Estimates for ideal, clean interfaces

Crystal  Method  Remark  Interface separation energy [J/m^2]
LaMg₃ (100)/iridium (100) interface  ML-r2SCAN+rVV10  -  4.28
P63mc InN(11-20) on I-42d MgGeAs2(100)  ML-r2SCAN+rVV10  -  1.65
tantalum digermanide (0001)/sodium (111) interface  ML-r2SCAN+rVV10  -  1.11
ruthenium (10-10)/BaAl₂Te₄ (100) interface  ML-r2SCAN+rVV10  this method failed a lab check: work of separation  2.13
Pm-3n Nb3Sn(111) on P4/mmm NbIr(100)  ML-r2SCAN+rVV10  -  5.13
tantalum (110)/copper (100) interface  ML-r2SCAN+rVV10  -  3.96
Pm-3n Nb3Te(111) on Pm-3m AuZn(111)  ML-r2SCAN+rVV10  -  3.61
P6/mmm LaCu2(10-11) on I222 Ag2BaSnSe4(010)  ML-r2SCAN+rVV10  this method failed a lab check: work of separation  1.39
lanthanum lutetium oxide (100)/copper niobium selenide (110) interface  ML-r2SCAN+rVV10  -  1.03
Pnnm Pd2B(101) on Fm-3m Cu(111)  ML-r2SCAN+rVV10  -  2.94
thorium mononitride (111)/zirconium molybdate (20-1) interface  ML-r2SCAN+rVV10  this method failed a lab check: work of separation  4.36
hafnium oxide (001) (Pbca)/monoclinic HZO (001) [ferroelectric hafnia (100)] interface  ML-r2SCAN+rVV10  -  3.19
P-3m1 PdTe2(0001) on Fd-3m MgCu2(111)  ML-r2SCAN+rVV10  -  1.71
body-centered cubic tungsten (100)/Zr₃Te (100) interface  ML-r2SCAN+rVV10  -  4.13
aluminum arsenide (111)B/strontium nitride iodide (0001) interface  ML-r2SCAN+rVV10  -  0.32
F-43m CdTe(110) on P-43m Cu3TaTe4(110)  ML-r2SCAN+rVV10  -  0.43